Eu2Sb3Sc is characterized by an ML-estimated Debye temperature Θ_D of 193 K.

Fe5B3O12 shows an ML-estimated θ_D of around 1000 K.

The ML-estimated Debye temperature of In0.9Pb0.1 is roughly 110 K.

Fe4SmTe (room temperature) — ML-estimated Debye temperature θ_D: 249 K

Ru0.41Au0.59 has an ML-estimated Debye temperature of 185 kelvins.

The material of interest, Au2LaS2 [Cmme], has an ML-estimated Debye temperature θ_D of 186 K.

Table 1. Selected properties of Bi2IrPt. ML-estimated Debye temperature Θ_D: 170 K

For Gd2Zn2Ni5, the room-temperature ML-estimated θ_D is 453 kelvins.

Br9Cr4Cs3I18Ni3? ML-estimated Debye temperature is 188 K.

The room-temperature ML-estimated Debye temperature of HNbTaN3 comes to 487 K.

Exercise 4. Use the fact that the ML-estimated Debye temperature of Cs2GaGe2PS9 is 172 kelvins.